Task: estimate the ML-r2SCAN result for SrPt3S6 (space group #65).
Answer: me* 0.7 m₀

Q: What does ML-r2SCAN give for Pr3Ge2O7Br3 (space group P-3)?
A: The me* is 0.6 m₀.

Task: estimate the ML-r2SCAN result for PdSn7W8O32 (space group #5).
Answer: me* 7 m₀

Q: What does ML-r2SCAN+rVV10 give for CuReCl4 (space group P63/mmc)?
A: The me* is 3 m₀.